Estimated by a model fitted to DFT

- film of trigonal Sb2Te(0001) on tetragonal MnAl(001): estimated r²SCAN+rVV10 ideal work of separation 1.67 J m-2
- film of cubic ScB12(110) on tetragonal Zr5Te4(100): estimated r²SCAN+rVV10 ideal work of separation 1.29 J m-2
- film of tetragonal NbRu(101) on cubic LuRh2(111): estimated r²SCAN+rVV10 ideal work of separation 4.84 J m-2
- film of orthorhombic perovskite BaTiO3(010) on α-CaF2(110): estimated r²SCAN+rVV10 ideal work of separation 1.2 J m-2